Learned estimates of DFT results for real and hypothetical materials (not calculations):

Formula	Theory	Remark	Mass density (ρ) [g/cm3]
a-Nb₀.₆₃Sr₀.₃₇O₁.₉₅	ML-r²SCAN+rVV10	a learned potential made the glass	4.5